Estimates for ideal, clean interfaces

Compound  Method  Ideal work of separation [J m⁻²]
tetragonal TaP(101)/hexagonal Sc5Ge3(10-10)  ML-r2SCAN+rVV10  3.27
Fm-3m Rh(111) on P63/mmc Zn(0001)  ML-r2SCAN+rVV10  3.93